Estimates for ideal, clean interfaces

F-43m InAs(100) covered by F-43m InP(110) | estimated r²SCAN+rVV10 | work of separation: 1.04 J/m²